Estimates, from a fitted model

Columns: ML-estimated atomic volume [Å³]; ML-estimated formation enthalpy [eV per atom]; ML-estimated room-temperature thermal conductivity [W/(m K)]
Li0.7Na0.3ZnH5C2P2O6 is 10.25, -1.4, 1.3
H11InBr2O6 is 11.34, -1.1, 1.5
Ca2As7 (P6_3/mmc) is 23.5, -0.54, 1.6
NdAu5Ni is 18.12, -0.37, 30
Sr3AgN is 28.7, -0.51, 9
Rb3IrC6N6 is 20.2, -0.27, 1.8
MgCu2F6 (P4_2/mnm) is 11.27, -2.6, 3.8
Cd2Co2PbO6 is 12.25, -1.3, 3.1
Pr3CoSi2 is 23.9, -0.68, 1.6
F3N is 15.70, -0.56, 2.0
Ca2Cu(FO)2 is 12.54, -3.0, 5.7
IC6H9ClBrO is 13.18, -0.21, 1.5
AlRe3O12 is 15.71, -1.9, 3.1
Rb3MoO4F is 20.2, -2.3, 1.0
NaSb0.25Bi0.75 is 29.9, -0.39, 2.6
AgGeO3 is 13.42, -1.2, 5.6